Surrogate-model predictions for possibly hypothetical materials:

ML-DFT (r2SCAN) run on TaTi₁₀As₆Rh₃ (space group P6̄m2) finished: Drude plasma energy ħΩ_p = 2.37 eV
ML-r²SCAN, from the Fermi surface run on Co₁₂Ce₂P₇ (space group P6̄) finished: mean plasma frequency = 1.21 eV